Estimates, from a fitted model

Columns: ML-estimated band gap [electron-volts]; ML-estimated Debye temperature [kelvins]; ML-estimated atomic volume [Å³ per atom]; ML-estimated thermal conductivity [W/(m K)]; ML-estimated Young's modulus [GPa]
CuCSNI0.008Br0.002: 3.85 260 17.1 2.58 41.9
SrNa2SiS4: 4.33 300 23 1.53 45.4
Ge0.8Sn0.2Se2 (#164): 1.93 180 28 1.64 32.2
LaCeO3 (Pnma): 2.71 360 16.3 2.28 140
Tl21Cs6Se34Cl: 1.33 120 31 0.293 22.7
Si0.85Sn0.15: 0.79 480 22 21.8 127
BaIn1.94Ga0.06Se4: 2.55 180 31 0.85 41.2
Li0.9Na0.1AsH6NO4I: 4.04 260 12.5 0.85 24.5
Ge0.17TePb0.83: 0.29 170 32 1.23 58
Co0.3Mn0.7Cr2O4: 2.71 560 10.6 6.8 189
Mn4Ta1.97Nb0.03O9: 3.42 420 11.7 3.25 150
NiSm8O13: 3.64 400 14.0 1.86 179
SiF3.75Br0.25: 8.64 230 17.5 1.72 18.0
La4NiSb2S10: 1.27 270 23 0.89 72
AlMg2CaAs3: 1.44 340 23 2.70 87
Pd2TlRb3I3Br9: 1.41 110 35 0.450 14.9
Fe3Tl3MgI9Cl2: 2.43 120 34 0.477 20.6
CsZr0.78S1.22O6: 5.52 300 16.5 1.88 55
CdIBr: 3.78 130 32 0.82 23.3
Sb0.8Te3As1.2: 0.49 170 30 0.90 47.2
BaCu2Ge0.6Sn0.4Se4: 1.68 230 25 0.67 56
Ni2Tm2O5 (#33): 2.97 430 11.4 3.27 198
Ti0.86Ge0.14O2: 3.15 680 10.8 3.68 226
Hg2ReTbO6: 2.00 250 15.0 1.62 101
Tl6CuW2O10: 2.21 170 18.2 1.01 39.4
SrTi0.74Hf0.26O3: 3.29 500 12.3 4.60 258
CsPb0.2Sn0.8I3: 1.28 120 46 0.323 19.2
SnSrAg2S4: 1.59 200 24 0.63 41.0
BaNa2Sn0.5Si0.5S4: 3.40 250 25 1.04 40.8
InP0.98N0.02 (#186): 1.25 300 25 20.5 83
MnSiS3 (#62): 2.87 300 20 2.74 55
Cs2P2PtSe6: 1.55 130 31 0.68 19.2